Formula & Space group & Method & Modulus of elasticity in shear [GPa] \\
\hline
C₆H₁₇AsN₂O₅ & P1̄ & ML-r2SCAN+rVV10 & 8.1 \\